In place of calculations or measurements, all entries below give a machine-learned model's estimate of what the named method would yield. Some random noise has been added.

The short answer is that the surrogate r2SCAN minimum segregation energy (interface minus semiconductor interior, at the most favourable site) for the Mn_i defect at the junction of PdGe and Si(111) (remark: an idealized interface) is -2.06 eV.
This section concerns an interstitial Nb atom bound to a complex of one vacancy and three Se on adjoining lattice sites in silicon (remark: all defects neutral), whose interstitial trapping energy in surrogate HSE06 is 1.43 eV.
System: Au(111) on rutile-type SnO2(101) with 0.13 ML of Si where the two meet (remark: this method failed a lab check: a work of adhesion's change between two substrates); functional: surrogate r2SCAN+rVV10; relaxed work of separation: 0.4 J/m2.
Note that the surrogate HSE06 defect binding energy (pair and separate parts all uncharged, positive means bound) for the 1NN complex of substitutional Zr with Li on the Si sublattice in silicon is 2.7 eV.
In the case of the nearest-neighbour pair of one Hf atom in an interstitial position and substitutional H on the O site in θ-Al2O3, the pair binding energy (neutral charge states, negative if unbound) from surrogate HSE06 is 1.9 eV.
In the case of a single N interstitial sitting between the V3B2 film and the Si(001) surface (remark: an idealized interface), the best-site segregation energy from surrogate r2SCAN is -1.5 eV.
Within surrogate r2SCAN+rVV10, the work of adhesion (energy per area to part the interface into relaxed surfaces, leaving the impurity where the energy is lower) for the Fe(110)/NiGe(210) (MnP structure) stack with 12.0 atoms/nm² of F between the layers (remark: this method has passed no lab check, and failed one on pairs that react) comes to about 1.09 J/m2.
For the 1NN complex of Te at a site normally held by Si with Hf at an interstitial site in Si (Fd-3m) (remark: all defects neutral), surrogate HSE06 gives the defect-pair binding energy as 0.6 eV.
Method: surrogate r2SCAN; property: segregation energy (negative when the best interface site is more stable than a site inside the semiconductor); structure: B on a host lattice site at the junction of W and Si(001) (remark: an idealized interface); value: about -0.5 eV.
The short answer is that the surrogate r2SCAN segregation energy (negative when the best interface site is more stable than a site inside the semiconductor) for the Rh/Si(001) interface with an extra W atom between lattice sites (remark: an idealized interface) is -2.42 eV.
Q: What is the surrogate r2SCAN+rVV10 work of separation (relaxed, with the impurity staying on whichever surface gives the lower energy) for NiAl(110) on α-MoB-type WB(112) with Cl at 0.65 monolayer coverage between them (remark: this method has passed no lab check, and failed one on pairs that react)? A: 0.93 J/m2.
For the segregation energy (minimum dopant energy over interface sites minus its energy within the semiconductor) for a single In atom replacing Si at the buried interface of CaPb3-covered Si(001) (remark: an idealized interface), the surrogate r2SCAN value is about -1.80 eV.
For a system consisting of Bi at a site normally held by N as a nearest neighbour of one H atom in place of a host N atom in cubic BN (remark: all defects neutral), the surrogate HSE06 pairwise binding energy is 1.3 eV.
For a pair of adjacent defects in SiGe comprising La substituting for Si and the Zr_Si substitutional defect (remark: all defects neutral), the binding energy at the surrogate HSE06 level of theory is 1.6 eV.
For a system consisting of Ca at a site normally held by Si in the first coordination shell of the Fe_i defect in ZrSiO4, the surrogate HSE06 neutral-pair binding energy is 6.9 eV.
Applied to a single Nb atom replacing Be and an extra Fe atom between lattice sites on neighbouring sites in BeO (P63mc), surrogate HSE06 gives the pair binding strength (energy by which the neutral pair lies below its separate neutral constituents) as about -0.2 eV.
